Surrogate-model predictions

Calculations on a film of NiGe(101) [Pnma] on Au(110) [Fm3̄m] with ML-predicted r²SCAN+rVV10 yield a work of separation of 2.36 J/m².
With ML-predicted r²SCAN+rVV10, we obtain for a film of Nb(100) [Im3̄m] on La(0001) [P6₃/mmc] a work of separation of 2.73 J/m².
Calculations on LiTaO₃(112̄0) covered by Be(0001) with ML-predicted r²SCAN+rVV10 (remark: this method failed a lab check: a work of adhesion's change between two substrates) yield a work of separation of 1.28 J/m².
Calculations on a film of BaTiSi₃O₉(0001) [P6̄c2] on CdCl₂(0001) [R3̄m] with ML-predicted r²SCAN+rVV10 yield a work of separation of 0.47 J/m².
Calculations on a film of GaAs(100) [F4̄3m] on LiBr(110) [Fm3̄m] with ML-predicted r²SCAN+rVV10 yield a work of separation of 0.35 J/m².
Calculations on a film of YSi(111) [Cmcm] on MnPt(001) [P4/mmm] with ML-predicted r²SCAN+rVV10 yield a work of separation of 3.02 J/m².
Calculations on a film of MoTe₂(001) [P2₁/m] on Ni₅Ge₃(100) [C2] with ML-predicted r²SCAN+rVV10 yield a work of separation of 1.21 J/m².
Calculations on a film of IrGe(011) [Pnma] on CoAl(100) [Pm3̄m] with ML-predicted r²SCAN+rVV10 yield a work of separation of 4.21 J/m².
Calculations on Pm-3m TmMg(110) on Pm-3m NdCd(110) with ML-predicted r²SCAN+rVV10 yield a work of separation of 2.22 J/m².
Calculations on a film of SrMoO₄(001) [I4₁/a] on Si₃Ge(110) [P4̄m2] [diamond structure (100)] with ML-predicted r²SCAN+rVV10 yield a work of separation of 1.46 J/m².
With ML-predicted r²SCAN+rVV10, we obtain for a film of NbB₂(101̄1) [P6/mmm] on ScSi(010) [Cmcm] a work of separation of 2.21 J/m².
Calculations on Fd-3m LaPt2(111) on P63/mmc Ti3AlC2(0001) with ML-predicted r²SCAN+rVV10 yield a work of separation of 3.44 J/m².